{"formula": "LiGa2CuSbSeS2", "sg": "P2_1/c", "case": "paired Ga-on-Cu and Cu-on-Ga antisites, charge: 0", "xc": "ML-r2SCAN meta-GGA", "swap energy ΔE_swap for two nearby atoms [eV]": 0.80}
{"formula": "V2MoRe", "sg": "Fm-3m", "case": "paired Re-on-Mo and Mo-on-Re antisites, charge: 0", "xc": "ML-r2SCAN meta-GGA", "swap energy ΔE_swap for two nearby atoms [eV]": 0.11}
{"formula": "Y2Sc3Mo10", "sg": "Pbcn", "case": "paired Mo-on-Sc and Sc-on-Mo antisites, charge: 0", "xc": "ML-r2SCAN meta-GGA", "swap energy ΔE_swap for two nearby atoms [eV]": 1.44}
{"formula": "KRh2Sb2", "sg": "P4/nmm", "case": "paired Rh-on-Sb and Sb-on-Rh antisites, charge: 0", "xc": "ML-r2SCAN meta-GGA", "swap energy ΔE_swap for two nearby atoms [eV]": 2.38}
{"formula": "La2IrPd", "sg": "Amm2", "case": "paired Ir-on-La and La-on-Ir antisites, charge: 0", "xc": "ML-r2SCAN meta-GGA", "swap energy ΔE_swap for two nearby atoms [eV]": 4.59}
{"formula": "nickel monoaluminide (NiAl)", "sg": "P6/mmm", "case": "paired Al-on-Ni and Ni-on-Al antisites, charge: 0", "xc": "ML-r2SCAN meta-GGA", "swap energy ΔE_swap for two nearby atoms [eV]": 2.15}
{"formula": "Ca4Ga2Si2O11", "sg": "C2", "case": "paired Ga-on-Si and Si-on-Ga antisites, charge: 0", "xc": "ML-r2SCAN meta-GGA", "swap energy ΔE_swap for two nearby atoms [eV]": 1.42}
{"formula": "SrCuIn4", "sg": "Cmcm", "case": "paired In-on-Cu and Cu-on-In antisites, charge: 0", "xc": "ML-r2SCAN meta-GGA", "swap energy ΔE_swap for two nearby atoms [eV]": 0.94}
{"formula": "BaSr2CuF8", "sg": "P-1", "case": "paired Sr-on-Ba and Ba-on-Sr antisites, charge: 0", "xc": "ML-r2SCAN meta-GGA", "swap energy ΔE_swap for two nearby atoms [eV]": -0.08}
{"formula": "KCr2Te4", "sg": "Pm", "case": "paired K-on-Cr and Cr-on-K antisites, charge: 0", "xc": "ML-r2SCAN meta-GGA", "swap energy ΔE_swap for two nearby atoms [eV]": 2.58}
{"formula": "Ra2YO3Cl", "sg": "P4/nmm", "case": "paired Y-on-Ra and Ra-on-Y antisites, charge: 0", "xc": "ML-r2SCAN meta-GGA", "swap energy ΔE_swap for two nearby atoms [eV]": 2.45}
{"formula": "ErPd3Si2", "sg": "Imma", "case": "Si and Pd on each other's sites, charge: 0", "xc": "ML-r2SCAN meta-GGA", "swap energy ΔE_swap for two nearby atoms [eV]": 1.65}